Estimated by a model fitted to DFT

{"compound": "o-HfO₂", "space_group": "Pca2₁", "system": "defect pair of F at an interstitial site and vanadium at an interstitial site", "method": "ML-estimated DFT-HSE06", "E_bind for neutral pair from neutral constituents (energy released on pairing) [eV]": 3.4}
{"compound": "diamond cubic Si", "space_group": "Fd-3m", "system": "S_Si substitutional defect immediately neighbouring Mg occupying one Si site", "method": "surrogate HSE06", "binding energy (positive if they attract) (Mg_Si(-1) + S_Si(+1) → Mg_Si–S_Si(0)) [eV]": 2.73}